A fitted model's guesses for real and hypothetical materials (not calculations)

Crystal	Functional	Remark	Schottky barrier to the valence band [eV]
trimolybdenum phosphide on α-Ga$_{2}$O$_{3}$(0001)	ML-r2SCAN with HSE06 band edges	this method failed a lab check	3.9
HfPt$_{3}$ on InGaAs$_{2}$(001)	ML-r2SCAN with HSE06 band edges	this method failed a lab check	0.5
Cu2Sb on O-terminated diamond(001)	ML-r2SCAN with HSE06 band edges	this method failed a lab check	2.1
titanium aluminum carbide 312 on gallium arsenide (110)	ML-r2SCAN with HSE06 band edges	this method failed a lab check	0.8
VIr$_{3}$ on cadmium telluride (110)	ML-r2SCAN with HSE06 band edges	this method failed a lab check	1.1
lanthanum dicarbide on germanium(110)	ML-r2SCAN with HSE06 band edges	this method failed a lab check	0.1
ScIn3 on Ga2AsP(110)	ML-r2SCAN with HSE06 band edges	this method failed a lab check	0.9
pentatitanium trisilicide on zinc oxide (10$\bar{1}$0)	ML-r2SCAN with HSE06 band edges	this method failed a lab check	2.7